Surrogate-model predictions (not simulated directly)

ML-r²SCAN predicts that Hf3NiCN2 in Fm-3m has an unscreened free-carrier plasma energy ħω_p of 3.77 eV.
ML-r2SCAN+rVV10 predicts that SrSc3Pd2 in C2/m has an unscreened free-carrier plasma energy ħω_p of 2.13 eV.
ML-r2SCAN+rVV10 predicts that LaMgInBi3 in P2_1/m has an unscreened free-carrier plasma energy ħω_p of 3.01 eV.
ML-r²SCAN predicts that LaScV8N12 in Cmcm has an unscreened free-carrier plasma energy ħω_p of 2.03 eV.
ML-r²SCAN gives Mg8Zn7FeAu8 in P2_1/m an unscreened free-carrier plasma energy ħω_p of 5.08 eV.
ML-r²SCAN gives HfFeZn in I4mm an unscreened free-carrier plasma energy ħω_p of 3.60 eV.
ML-r²SCAN predicts that Sc2P2Ru3Au4 in P6mm has an unscreened free-carrier plasma energy ħω_p of 2.78 eV.
ML-r²SCAN predicts that Ni2ZnIn in I4/mmm has an unscreened free-carrier plasma energy ħω_p of 6.77 eV.
ML-r²SCAN gives NbV3Mo4 in P4/mmm an unscreened free-carrier plasma energy ħω_p of 7.59 eV.
ML-r²SCAN gives Co3MgGa3 in P6_3/m an unscreened free-carrier plasma energy ħω_p of 2.62 eV.
ML-r²SCAN gives LaHfNbIr2 in I-4m2 an unscreened free-carrier plasma energy ħω_p of 3.90 eV.
ML-r²SCAN predicts that CaCu2 in C2/m has an unscreened free-carrier plasma energy ħω_p of 4.94 eV.
ML-r2SCAN+rVV10 predicts that NiAgBi4 in P2_1/c has an unscreened free-carrier plasma energy ħω_p of 4.29 eV.
ML-r²SCAN gives Sr4Au2N in I-4m2 an unscreened free-carrier plasma energy ħω_p of 2.25 eV.
ML-r²SCAN gives Hf2PtIr in P4/mmm an unscreened free-carrier plasma energy ħω_p of 6.14 eV.
ML-r²SCAN gives Mg4Sc2Ga3Ni12Ru3 in Pm an unscreened free-carrier plasma energy ħω_p of 2.70 eV.